Estimated by a model fitted to DFT

P6/mmm YCu5(10-10) on P6/mmm VB2(10-11) / ML-r²SCAN+rVV10 / work of separation W_sep: 3 J m-2
Ba(110)/HfC(110) interface / ML-r²SCAN+rVV10 (remark: this method has passed no lab check, and failed one on pairs that react) / work of separation W_sep: 2.3 J m-2